Surrogate-model predictions

1. hexagonal Pd₂Si(0001) on a C15 YPt₂(111) substrate: estimated r2SCAN+rVV10 separation work 3.39 J/m²